Predictions of a model fitted to DFT for known or invented materials (not calculations)

ML-HSE gives triclinic Hg2V2O7 (space group P-1) an E_f of -1.64 eV/atom.
ML-HSE gives amorphous Ga64La36 oxynitride with 28% N (remark: a learned potential made the glass) a predicted band gap (tail states included) of 3.51 eV.